LiNi3Se4 in I4/mmm / ML-r2SCAN / formation energy -0.4 eV/atom
LiS2Tl in I-42d / ML-HSE06 / electronic permittivity 5.4